{"formula": "InAl2Sb3", "sg": "Cc, no. 9", "case": "Bi substitutional on In (Bi_In)", "xc": "ML-HSE", "remark": "further charges may be stable", "transition level above valence band (+1/0) [eV]": 0.44}
{"formula": "In(TeO3)Cl", "sg": "P21/c, no. 14", "case": "tellurium–indium anti-site defect pair, charge: 0", "xc": "ML-r²SCAN", "energy to exchange two nearby atoms [eV]": 2.16}
{"formula": "Mg2MnTi3O8", "sg": "R-3m", "xc": "ML-GGA-PBEsol", "phonon-limited resistivity at 300 K [μΩ cm]": 78}
{"formula": "hexagonal SmH3", "sg": "P-3c1, no. 165", "case": "(11-22) surface, from the bulk band edges", "xc": "ML-r²SCAN", "remark": "4f levels left out", "ionization energy [eV]": 3.87}
{"formula": "MgInCu5Ag5Sb2", "sg": "P-1, no. 2", "xc": "ML-r²SCAN", "phonon-limited resistivity at 300 K [μΩ cm]": 13.7}
{"formula": "Cd2SeTe(110) covered by TaPd2", "xc": "ML-r²SCAN", "interface energy [J/m²]": 0.79}
{"formula": "RbCo3P6Au24", "sg": "C2/m, no. 12", "xc": "ML-r²SCAN", "energy of formation [eV/atom]": -0.02}
{"formula": "Mg6IrTl2", "sg": "P-62m, no. 189", "xc": "ML-r²SCAN", "shear modulus [GPa]": 23.8}